Estimates only: a machine-learned model predicted what each named method would give, and no value below is a calculation or measurement. Some random noise has been added.

For the interfacial work of separation (both surfaces relaxed, impurity retained by the one that binds it more strongly) for NiAl(110) on LiAlO2(100) with Cl impurities at 2.3e14 cm⁻² trapped beneath the film (remark: not checked against measurements), the estimated DFT-r2SCAN value is 0.1 J m-2.
Method: estimated DFT-HSE06; property: binding energy Eb (neutral defects, positive means attraction); structure: the Crᵢ-Fe_Si complex in beta-silicon nitride; value: 5.0 eV.
According to estimated r2SCAN+rVV10, the interfacial work of separation for a film of Ta(110) on Ti-terminated Ti5Si3(0001) with 4.9e14 H atoms per square centimetre at the interface (remark: this method has passed no lab check, and failed one on pairs that react) equals 3.0 J m-2.
If you need the minimum segregation energy (interface minus semiconductor interior, at the most favourable site) for an interstitial Ti atom at the boundary between Si(100) and a film of a-CaO (remark: an idealized interface; a learned potential made the glass), estimated DFT-r2SCAN gives -0.7 eV.
As for an overlayer of La(111) on Al-terminated Ti3AlC2(0001) with an amount of F equivalent to 1.44 ML at the buried interface (remark: not checked against measurements), the film-substrate work of separation (including relaxation, with the impurity remaining on the surface where it is more stable) with estimated DFT-r2SCAN comes out at 0.4 J m-2.
Estimated DFT-r2SCAN puts the segregation energy (final minus initial energy as the dopant leaves the semiconductor interior for the best interface site) for Sb on the Ge sublattice at the Nb2AlC/Ge(110) interface (remark: an idealized interface) at about -1.7 eV.
The estimated DFT-HSE06 functional places the E<sub>bind</sub> for neutral defects (energy released on pairing) for a Ni–Pt defect pair (Ni<sub>Si</sub>–Pt<sub>Zr</sub>) in zircon-type ZrSiO<sub>4</sub> at 1.16 eV.
Result for the fluorine-tin pair (F_Ge–Sn_Ge) in zincblende Si0.5Ge0.5 (ordered mixed crystal), estimated DFT-HSE06 level, E_bind (neutral pair from neutral constituents, energy cost of separating the pair): 0.7 eV.
Estimated work of adhesion (energy per area to part the interface into relaxed surfaces, leaving the impurity where the energy is lower) for Ta(110)/WSi2(101) with 7.4 Cr atoms per square nanometre between film and substrate (remark: this method has passed no lab check, and failed one on pairs that react) (estimated r2SCAN+rVV10): 4.37 J m-2.
The estimated DFT-r2SCAN number for the impurity-modified work of separation of RuO2(101) coated with Pd(001), with C impurities at 1.2e15 cm⁻² at the boundary (remark: not checked against measurements) is about 1.58 J m-2.
For the O vacancy neighboring the Fe interstitial in ceria (cerium(IV) oxide) (Fm-3m), the binding energy Eb for neutral defects (energy released on pairing) expected from estimated DFT-HSE06 is 1.4 eV.
Our estimated DFT-r2SCAN estimate of the segregation energy (dopant energy at the best interface site minus that inside the semiconductor) for one B atom in an interstitial position at the Y3Si5/Ge(111) interface (remark: an idealized interface) is about -3.44 eV.
For a Zr–Ta defect pair (Zr_Ge–Ta_i) in diamond-cubic Ge (Fd-3m), the pair binding energy (positive means attraction) for neutral defects expected from estimated DFT-HSE06 is about 1.9 eV.
Using estimated DFT-HSE06, we find that the binding energy (> 0 is attractive) for neutral defects for a bismuth-on-silicon substitution neighboring an iron-on-germanium substitution in zinc-blende SiGe (atomically ordered alloy) is 1.5 eV.
System: Au(111) on Ti-terminated TiB2(0001) with Zr at a dose of 1.8e14 cm^-2 trapped beneath the film (remark: this method has passed no lab check, and failed one on pairs that react); functional: estimated r2SCAN+rVV10; work of separation (relaxed, with the impurity staying on whichever surface gives the lower energy): about 4.4 J m-2.
The estimated DFT-r2SCAN data give the interfacial segregation energy for N on the Si sublattice at the interface between Lu5Si3 (relaxed from COD 7222809) and Si(100) (remark: an idealized interface) as -3.5 eV.
